Estimates, from a fitted model

ML-estimated thermal conductivity [W/(m K)]:
Ba3GaSb3 is 0.86
Sr0.4Ca0.6O is 8.8
Y2CdO4 (space group Fd-3m) is 5.7
Ru3Au is 54
WI6 is 0.85
RbNiTe is 8.5
Fe6BiSb is 8.2
Re4Al2Te5VRh is 2.86